Estimates, from a fitted model

Working with ClScTe? Remember its ML-estimated direct energy gap is 2.4 electronvolts.